Machine-learning estimates, not calculations

With ML-predicted r²SCAN+rVV10, we obtain for Fm-3m ZrB12(100) on Pnma Ca2Ge(001) (remark: this method failed a lab check: work of separation) a work of separation (WoS) of 2.15 J/m2. Calculations on 3C-Ag(100)/full-Heusler Co2MnAl(100) with ML-predicted r²SCAN+rVV10 yield a work of separation (WoS) of 3.21 J/m2. With ML-predicted r²SCAN+rVV10, we obtain for orthorhombic SrSn(010)/rhombohedral Ca2AsI(10-11) (remark: this method failed a lab check: work of separation) a work of separation (WoS) of 0.44 J/m2. With ML-predicted r²SCAN+rVV10, we obtain for P63/mmc Nd(0001) on P21/c MoO2(10-1) a work of separation (WoS) of 3.14 J/m2.